Neural-network predictions for materials that may not exist:

Calculations on Co12 Fe2 Mn18 Rh5 Ru3 [C222] with ML-DFT (r2SCAN) yield a volumetric mass density of 8.62 g/cc.